These calculated values have been blurred a little, so none is exact

| compound | case | functional | remark | result |
|---|---|---|---|---|
| α-Al2O3 | complex of magnesium at an aluminum site and magnesium at an aluminum site | approximate HSE06 | - | energy released by the reaction Mg_Al(0) + Mg_Al(0) → Mg_Al–Mg_Al(0) 0.5 eV |
| monoclinic ZrO2 | Si substituting for Zr with substitutional La on the Zr site as its nearest neighbour | approximate HSE06 | the host may rearrange around La_Zr–Si_Zr(+1); the host may rearrange around La_Zr–Si_Zr(+2) | transition level above valence band (+2/+1) 0.39 eV |